A fitted model's guesses for real and hypothetical materials.

ML-r²SCAN run on MgLa3Ge2N3O3 in Pmc21 (remark: without LO-TO splitting) finished: maximum zone-center phonon frequency (no LO-TO splitting) = 700 cm⁻¹